Estimates from a network trained on simulations for real and hypothetical materials

Compound, Space group, System, Theory, E_vac − E_VBM [eV]
KBaHfNbO6, F-43m, "(100) surface, from the bulk band edges", ML-HSE06, 5.52
In5AgS8, P-42m, "(1 1 2) face, from the bulk band edges", ML-r2SCAN, 6.08
Cd3Zr2S7, I4/mmm, "(001) surface, from the bulk band edges", ML-r2SCAN+rVV10, 5.81
SnGeS3, P21/c, "(0 1 0) face, from the bulk band edges", ML-HSE06, 5.80
Co3Ta2K2As2S12, Pbam, "(1 0 0) face, from the bulk band edges", ML-HSE06, 5.20
SrNaAsO4, Cmcm, "(010) surface, from the bulk band edges", ML-r2SCAN, 6.82
Sr4NaSb3O12, Pnma, "(1 1 1) face, from the bulk band edges", ML-HSE06, 5.93
Si2CS2, I-4m2, "(001) surface, from the bulk band edges", ML-r2SCAN+rVV10, 5.52